Estimates, from a fitted model

# ML-estimated thermal expansion coefficient α [10⁻⁶ K⁻¹]; ML-estimated enthalpy of formation from the elements [eV/atom]
PdScRb = 26.5, -0.40
Na3TaSe4 = 32.0, -1.13
HfCr2O8 = 7.6, -2.20
Zr3Si0.06Ge0.94C2 = 7.7, -1.01
Ru0.15Ni0.85 = 11.5, 0.02
ZrSiH6 = 14.3, -0.15
SrLi0.9K0.1F2.8O0.1 = 26.2, -3.75
Y2CSe (#194) = 10.0, -1.47
TbRbAs4O12 = 10.5, -1.97
Ti0.59Ta0.41 = 7.6, -0.02
CuEr2Se4 = 10.2, -1.56
Cs0.8Rb0.2Cl = 46.1, -2.29
Zr5Cs4O12 = 10.9, -3.27
MgTeO4 = 6.7, -1.88
Cu2SiO4 = 9.2, -1.79
Ce4Pt3O12 = 8.2, -2.44
Sc4C3 (#166) = 8.9, -0.74
Mo0.9733Re0.0267 = 5.3, -0.01
CSiO4 = 17.0, -2.29
Al2SrGe2O8 = 5.3, -2.81
Mn2Si2B3Cl3O9 = 10.8, -2.50
Ge0.24B0.76 = 5.7, -0.02
SiRuP3S11 = 13.9, -0.44
Pd2AlTi = 14.4, -0.70